Estimates for ideal, clean interfaces

Crystal & Theory & Remark & Ideal work of separation [J m⁻²] \\
\hline
film of Li (111) on AlB2 (10-11) & surrogate r2SCAN+rVV10 & - & 2 \\
film of Ni (110) on Cr5B3 (101) & surrogate r2SCAN+rVV10 & - & 4.91 \\
film of HfSe3 (001) on KAuO2 (011) & surrogate r2SCAN+rVV10 & - & 0.34 \\
P6/mmm SrAg5(0001) on P63/mmc Na3P(0001) & surrogate r2SCAN+rVV10 & this method failed a lab check: work of separation & 0.85 \\
film of Ta2C (0001) on TaB (111) & surrogate r2SCAN+rVV10 & - & 5.91 \\
Im-3m K(110) on Pnma PdGe(101) & surrogate r2SCAN+rVV10 & - & 1.21 \\
Zn(0001) on LiTaO3(11−20) (lithium niobate structure) & surrogate r2SCAN+rVV10 & this method failed a lab check: a work of adhesion's change between two substrates & 0.57 \\
Ir (001) deposited on Pd2Si (11−21) & surrogate r2SCAN+rVV10 & this method has passed no lab check, and failed one on pairs that react & 4.33 \\
Fm-3m ZrN(100) on Pm-3m BaSnO3(110) & surrogate r2SCAN+rVV10 & this method failed a lab check: work of separation & 2.77 \\
film of SmRh (110) on Al (110) & surrogate r2SCAN+rVV10 & - & 2.89 \\
film of hexagonal La (0001) on RuO2 (110) & surrogate r2SCAN+rVV10 & - & 4.78 \\
film of Ti3SiC2 (0001) on CaAl4O7 (110) & surrogate r2SCAN+rVV10 & this method failed a lab check: work of separation & 2.4 \\
film of BeAl2O4 (100) on Sr2In2O5 (100) & surrogate r2SCAN+rVV10 & - & 2.13 \\
film of Ir (111) on BeO2H2 (101) & surrogate r2SCAN+rVV10 & this method failed a lab check: work of separation & 0.69 \\
P-3m1 CaMg2As2(10-11) on Pnma Ca2SiO4(100) & surrogate r2SCAN+rVV10 & - & 1 \\
film of VB2 (10-12) on MgSb2O6 (001) & surrogate r2SCAN+rVV10 & this method failed a lab check: work of separation & 3.56 \\